Surrogate-model predictions (not simulated directly).

We ran ML-r²SCAN and r²SCAN+rVV10 on CTeO (C2/m) and found that its highest longitudinal-optic (LO) polar mode frequency is 2146 cm⁻¹.
When TiGa2CoO6 (Pnnm, No. 58) is calculated with ML-r²SCAN+U and HSE06, the highest longitudinal-optic (LO) polar mode frequency is 837 cm⁻¹.
When Al4BaTe7 (Pc, No. 7) is calculated with ML-r²SCAN and r²SCAN+rVV10, the highest longitudinal-optic (LO) polar mode frequency is 371 cm⁻¹.
We ran ML-r²SCAN and r²SCAN+rVV10 on Sn3O5Se (Cmc21, No. 36) and found that its highest longitudinal-optic (LO) polar mode frequency is 744 cm⁻¹.
We ran ML-r²SCAN on YNbF5 (P-1) and found that its highest longitudinal-optic (LO) polar mode frequency is 598 cm⁻¹.
We ran ML-r²SCAN+rVV10 and r²SCAN on Mg2ZnBiSb (Cmc21) and found that its highest longitudinal-optic (LO) polar mode frequency is 259 cm⁻¹.
We ran ML-r²SCAN on GaCaH5 (Pnma, No. 62) and found that its highest longitudinal-optic (LO) polar mode frequency is 1866 cm⁻¹.
We ran ML-r²SCAN and r²SCAN+rVV10 on Ho2S3O12 (C2, No. 5) and found that its highest longitudinal-optic (LO) polar mode frequency is 1335 cm⁻¹.
When Zn3MgTe2Se2 (Cmme, No. 67) is calculated with ML-r²SCAN, the highest longitudinal-optic (LO) polar mode frequency is 307 cm⁻¹.
When β-manganese thiogallate is calculated with ML-r²SCAN and r²SCAN+rVV10, the highest longitudinal-optic (LO) polar mode frequency is 403 cm⁻¹.
We ran ML-r²SCAN+rVV10 and r²SCAN on In6Ca3GeSe6S8 (Cccm, No. 66) and found that its highest longitudinal-optic (LO) polar mode frequency is 373 cm⁻¹.
When CaGe(GaO3)2 (R-3) is calculated with ML-r²SCAN, the highest longitudinal-optic (LO) polar mode frequency is 713 cm⁻¹.
We ran ML-r²SCAN+U and HSE06 on K3CrO6Li6 (R-3c, No. 167) and found that its highest longitudinal-optic (LO) polar mode frequency is 744 cm⁻¹.
When LiNH3Br (Cmc21, No. 36) is calculated with ML-r²SCAN+rVV10 and r²SCAN, the highest longitudinal-optic (LO) polar mode frequency is 3717 cm⁻¹.
We ran ML-r²SCAN on InSb3O6 (P21/c, No. 14) and found that its highest longitudinal-optic (LO) polar mode frequency is 706 cm⁻¹.
When Tl2Sn2S3 (C2/c) is calculated with ML-r²SCAN+rVV10 and r²SCAN, the highest longitudinal-optic (LO) polar mode frequency is 299 cm⁻¹.
We ran ML-r²SCAN+U and HSE06 on WSn2CrMg2O12 (P-1, No. 2) and found that its highest longitudinal-optic (LO) polar mode frequency is 877 cm⁻¹.
We ran ML-r²SCAN on Mo2Ba3O9 (R-3c, No. 167) and found that its highest longitudinal-optic (LO) polar mode frequency is 828 cm⁻¹.
When Be3Ti3Ge2O13 (Pbca, No. 61) is calculated with ML-r²SCAN, the highest longitudinal-optic (LO) polar mode frequency is 1035 cm⁻¹.
When RuNa2F6 (C2/m, No. 12) is calculated with ML-r²SCAN and HSE06, the highest longitudinal-optic (LO) polar mode frequency is 668 cm⁻¹.
When Ba4Tl8Si3SnTe16 (P-1) is calculated with ML-r²SCAN+rVV10 and r²SCAN, the highest longitudinal-optic (LO) polar mode frequency is 370 cm⁻¹.
When CuLi2F6 (P21/c, No. 14) is calculated with ML-PBEsol+U, the highest longitudinal-optic (LO) polar mode frequency is 656 cm⁻¹.
When Ga6Cd4O12Te (I-43m, No. 217) is calculated with ML-r²SCAN, the highest longitudinal-optic (LO) polar mode frequency is 731 cm⁻¹.
We ran ML-r²SCAN on MoSi3P3 (P21, No. 4) and found that its highest longitudinal-optic (LO) polar mode frequency is 528 cm⁻¹.
When Ag2CaTe2 (P-3m1, No. 164) is calculated with ML-r²SCAN and r²SCAN+rVV10, the highest longitudinal-optic (LO) polar mode frequency is 200 cm⁻¹.
When Bi2In4S9 (P21/m) is calculated with ML-r²SCAN and r²SCAN+rVV10, the highest longitudinal-optic (LO) polar mode frequency is 354 cm⁻¹.
We ran ML-r²SCAN+rVV10 and r²SCAN on Al2Zn3S6 (R-3, No. 148) and found that its highest longitudinal-optic (LO) polar mode frequency is 509 cm⁻¹.
When BaAgZnF6 (C2) is calculated with ML-r²SCAN+U and HSE06, the highest longitudinal-optic (LO) polar mode frequency is 487 cm⁻¹.
When Ag2GeTeO2 (Imm2, No. 44) is calculated with ML-r²SCAN and r²SCAN+rVV10, the highest longitudinal-optic (LO) polar mode frequency is 774 cm⁻¹.
We ran ML-r²SCAN on CuYSeS (P-1, No. 2) and found that its highest longitudinal-optic (LO) polar mode frequency is 320 cm⁻¹.
When PtCuO2 (Pmna, No. 53) is calculated with ML-r²SCAN and HSE06, the highest longitudinal-optic (LO) polar mode frequency is 682 cm⁻¹.
We ran ML-r²SCAN+rVV10 and r²SCAN on AlGa2As3 (I-4m2, No. 119) and found that its highest longitudinal-optic (LO) polar mode frequency is 388 cm⁻¹.